# Estimates from a network trained on simulations for materials that may not exist

Crystal; Space group; Case; Functional; E_vac − E_VBM [eV]
Ca6Y2W3O18; R-3m; (01-12) facet, from the bulk band edges; ML-r2SCAN; 5.26
NaSrAs3O9; P-1; (001) surface, from the bulk band edges; ML-HSE06; 8.02
Co3Au4O6F6; I-43m; (100) facet, from the bulk band edges; ML-HSE06; 8.02
Tl2WO4; C2/m; (201) facet, from the bulk band edges; ML-HSE06; 6.24
GaBPdSe4; P42/mnm; (100) surface, from the bulk band edges; ML-HSE06; 6.27
Sr2YF8; P-1; (001) surface, from the bulk band edges; ML-HSE06; 9.65
RbFeF4·H2O; C2/c; (20-1) facet, from the bulk band edges; ML-HSE06; 8.54
ordered Cd0.5Hg0.5Se; I-42d; (101) facet, from the bulk band edges; ML-HSE06; 6.08
CrBr2; C2/m; (100) surface, from the bulk band edges; ML-r2SCAN+U+rVV10; 5.97
HgYO2(O2); Cm; (010) surface, from the bulk band edges; ML-r2SCAN; 5.55
SbTeS; P21/c; (010) facet, from the bulk band edges; ML-r2SCAN+rVV10; 4.81
Ba3In2TeO9; Immm; (112) facet, from the bulk band edges; ML-r2SCAN; 5.90
Ba4Lu2Hf7Zn16RuO42; Pm; (12-1) surface, from the bulk band edges; ML-r2SCAN; 4.95
Na2ZnNiO4; P4122; (100) facet, from the bulk band edges; ML-HSE06; 6.08
GeSeS3; C2221; (110) facet, from the bulk band edges; ML-HSE06; 6.29
Ru2Sn3; Pbcn; (010) surface, from the bulk band edges; ML-HSE06; 4.42